- monolayer Bi$_{2}$Te$_{3}$/Y(10$\bar{1}$0) interface: ML-r²SCAN+rVV10 with HSE06 band edges (remark: this method failed a lab check) electron barrier -0.54 eV
- Sr3In(BO3)3 [R-3], at 300 K: ML-DFT-r2SCAN isotopically pure lattice thermal conductivity 1.83 W/(m K)
- F-terminated diamond(100) with a Ca$_{5}$Si$_{3}$ overlayer: ML-DFT-r2SCAN interface energy -3.46 J/m²
- Aem2 Ta3S2(010) on P63mc GaN(10-10): ML-r²SCAN+rVV10 with HSE06 band edges (remark: this method failed a lab check) electron barrier 1.72 eV
- SrHfO$_{3}$(001) with an AgMg(110) overlayer: ML-r²SCAN+rVV10 (remark: this method failed a lab check) work of separation 1.22 J/m²
- AlGaAs$_{2}$–a-Ti$_{0.7}$Mg$_{0.3}$O$_{1.7}$ interface: ML-r²SCAN with hybrid band edges (remark: a learned potential made the glass; this method failed a lab check) electron barrier 0.15 eV
- melt-quenched amorphous Ga$_{2}$O$_{3}$-MgO-GeO$_{2}$ (molar ratio 32.5:34.4:33.1): ML-r²SCAN+rVV10 (remark: a learned potential made the glass) formation energy -2.14 eV/atom
- RbSnPS4 [Pnma]: ML-r²SCAN+rVV10 hole mass 1.34 m_e
- melt-quenched amorphous Si$_{0.54}$Al$_{0.46}$ON$_{0.51}$: an ML model of a learned potential density 2.77 g/cm³
- RbPuO(AsO$_{4}$) [#15], at 300 K: ML-r²SCAN+U isotopically pure lattice thermal conductivity 1.83 W/(m K)
- hexagonal Ru(0001) grown on tetragonal RuIn$_{3}$(101), fit 4: ML-r²SCAN+rVV10 (remark: this method failed a lab check) work of separation 3.35 J/m²
- Sr$_{3}$GeC [#63]: ML-DFT-r2SCAN phonon-limited resistivity at 300 K 69 μΩ cm
- KRaV$_{2}$P$_{3}$O$_{14}$ [#156]: ML-DFT-HSE06 estimated band gap 2.98 eV
- monolayer WSe$_{2}$–a-Si$_{0.6}$B$_{0.4}$O$_{1.8}$ interface: ML-r²SCAN with hybrid band edges (remark: a learned potential made the glass; this method failed a lab check) electron barrier 2.67 eV
- β-Ga$_{2}$O$_{3}$(001) with a ScSe overlayer: ML-r²SCAN with HSE06 band edges (remark: this method failed a lab check) electron barrier -0.06 eV
- Ca$_{4}$BaO$_{5}$ [#79], neutral point defect Va$_\text{Ca}$, Ca-rich: ML-DFT-r2SCAN formation energy 8.07 eV